# Values estimated by a neural network for materials that may not exist (not first-principles results)

Sr2MgZn15Ag (space group P3m1); ML-r²SCAN; bulk modulus B_0 67 GPa
Zr₂Nb₂Fe₄Ge₃Si₄ (space group No. 139); ML-r²SCAN; bulk modulus B_0 161 GPa
Li4ZnFeS4 (space group P3m1); ML-r²SCAN; bulk modulus B_0 51.0 GPa
MnNiCr₄ (space group No. 10); ML-r2SCAN+rVV10; bulk modulus B_0 115 GPa